Neural-network predictions (not calculations)

1. Ag₃Rh(PS₄)₂ (P1̄): ML-r2SCAN meta-GGA mean electron mass 1.47 electron masses
2. Ra₂ScPaO₆ (R3): ML-r2SCAN meta-GGA mean electron mass 26.0 electron masses
3. PdAlPaO₆ (P312): ML-r2SCAN meta-GGA mean electron mass 3.2 electron masses
4. CsCdScO3 (Cmcm): ML-r2SCAN meta-GGA mean electron mass 0.46 electron masses
5. Lu₂Mg₂Ta₆BeGeO₁₆ (P1̄): ML-r2SCAN meta-GGA mean electron mass 3.5 electron masses
6. LaGaSe₂ (Pmc2₁): ML-r2SCAN+rVV10 mean electron mass 0.40 electron masses
7. Fr₄YTl₂BiF₁₂ (P1̄): ML-r2SCAN meta-GGA mean electron mass 0.97 electron masses
8. CsKAg₂Te₂ (P312): ML-r2SCAN+rVV10 mean electron mass 0.157 electron masses
9. BaGe(PO₄)₂ (P3̄): ML-r2SCAN meta-GGA mean electron mass 0.73 electron masses
10. Rb₂S₂ (Immm): ML-r2SCAN+rVV10 mean electron mass 0.58 electron masses
11. Cs₂K₄BiSb (P6̄m2): ML-r2SCAN+rVV10 mean electron mass 0.159 electron masses
12. C₁₂H₁₂Br₄Ta₂O₄ (C2/c): ML-r2SCAN+rVV10 mean electron mass 10.4 electron masses
13. YBiIBrCl₄ (P1): ML-r2SCAN+rVV10 mean electron mass 1.62 electron masses
14. MnZnCdO₄ (P4₃22): ML-r2SCAN+U mean electron mass 1.72 electron masses
15. SiH3SN3O10 (Pbca): ML-r2SCAN+rVV10 mean electron mass 13.0 electron masses
16. KFeAtO₆ (P312): ML-r2SCAN meta-GGA mean electron mass 2.68 electron masses